Neural-network predictions for materials that may not exist (not calculations):

Ta29Ni7Ge9As7C14 (Cm); ML-DFT-r2SCAN; estimated energy band gap 0.0 eV
BiNa2Rb4Sb (#187); ML-r²SCAN+rVV10; hole mass 2.4 m_e
monolayer Bi2Se3 on 1T-TaSe2; ML-r²SCAN+rVV10; work of adhesion W_adh for rigid separation 0.3 J m-2
spinel In2HgS4, (111)-oriented surface, from the bulk band edges; ML-DFT-HSE06; valence band maximum below the vacuum level 6.4 eV
ZrSi3N2O2 (#166), (01-15)-oriented surface; ML-DFT-r2SCAN; surface energy 1.0 J m-2
TaZr2N3 (#194), (10-10)-oriented surface; ML-DFT-r2SCAN; work function φ 3.2 eV
Ir4MgCa (#216), (331)-oriented surface; ML-RPBE; RPBE adsorption energy of O -0.6 eV
Y2NiPdO6 (P21/c); ML-r²SCAN+U; formation energy -2.4 eV per atom
Y5Rh2Al4 (Pbam), (041) surface; ML-DFT-r2SCAN; work function φ 3.4 eV
Na2GaIO6 (P21/c), neutral Ga vacancy, Ga-rich; ML-DFT-r2SCAN; formation energy 9.1 eV
Rb12Li12Hf4Th3O26 (P21/m); ML-DFT-r2SCAN; total (electronic + ionic) dielectric constant 13
FeCoSe4 homobilayer; ML-r²SCAN+rVV10 (remark: this method failed a lab check); work of separation W_sep 0.57 J m-2
InZnPdMo (#63); ML-DFT-r2SCAN; plasma frequency ωp 3.7 eV
CdSe/AlAsSb (Sb fraction 0.1875) heterojunction grown on InP(110); ML-HSE06 + SOC (remark: this method failed a lab check); valence band offset of CdSe with respect to AlAs0.8125Sb0.1875 -0.7 eV
NiKPS4 (#136); ML-r²SCAN+rVV10; estimated energy band gap 1.3 eV
V3C2 (Cmcm), (130) surface; ML-r²SCAN+rVV10; work function φ 4.5 eV
CuNi2As3 (#193), (0001)-oriented surface; ML-DFT-r2SCAN; surface energy 0.8 J m-2
ScZn/Si(111) Schottky junction; ML-r²SCAN with HSE06 band edges (remark: this method failed a lab check); φBn 0.2 eV
NiS (#216); ML-r²SCAN, quasi-harmonic to first order; mean linear thermal expansion coefficient at 300 K from r2SCAN 6 10⁻⁶/K
CdMgS (Cd fraction 0.3125)/Al0.5625Ga0.4375As0.625P0.375 heterojunction grown on GaAs(110); ML-HSE06 + SOC (remark: this method failed a lab check); valence band offset of Cd0.3125Mg0.6875S with respect to Al0.5625Ga0.4375As0.625P0.375 -1.8 eV
Cs3SbS4 (Pmn21), S vacancy, in the growth that favours it most; ML-r²SCAN with HSE06 band edges (remark: further charges may be stable); defect formation enthalpy with the Fermi energy at midgap 0.6 eV
BaCu2GeS4 (I222), (011) surface; ML-DFT-r2SCAN; valence band maximum below the vacuum level 3.9 eV
bilayer AlS; ML-r²SCAN+rVV10 (remark: this method failed a lab check); work of separation W_sep 0.23 J m-2
Ga2Pt9Ni (#123); ML-DFT-r2SCAN; plasma frequency ωp 3.8 eV
LiInTe2 (Cc), temperature: 300; ML-r²SCAN+rVV10; direction-averaged phonon thermal conductivity of the isotopically pure crystal at 300 K from the Boltzmann transport equation with r2SCAN 3 W/mK
CaLaAu4Zn2 (P4/mmm); ML-DFT-r2SCAN; formation energy -0.6 eV per atom
TiBi6Te3Pt2S21 (#4); ML-r²SCAN+rVV10; modulus of elasticity in shear 16 GPa
Ni4Fe4C (#139); ML-DFT-r2SCAN; compression modulus 194 GPa
Os(0001)–OsO2(110) interface; ML-r²SCAN+rVV10 (remark: this method failed a lab check); W_sep 2.6 J m-2
amorphous Si72Ru28 oxynitride with 13% N; ML-DFT-r2SCAN (remark: a learned potential made the glass); energy of formation -2.4 eV per atom
Zn4CdSe4S (#44), Li substitutional on Cd (LiCd); an ML model of the study of a defect (r²SCAN, against HSE06's band edges, with one trapped carrier's self-interaction removed) (remark: further charges may be stable); formation energy of the defect with the Fermi level at mid-gap, under growth conditions that favour it -0.1 eV
PPt4 (#65), (111)-oriented surface; ML-DFT-r2SCAN; surface energy 1.4 J m-2